Estimates for ideal, clean interfaces

compound & theory & remark & work of separation W$_{sep}$ [J/m²] \\
\hline
TiIr$_3$(110)/Mg$_2$Si(111) interface & surrogate r2SCAN+rVV10 & this method failed a lab check: work of separation & 3.82 \\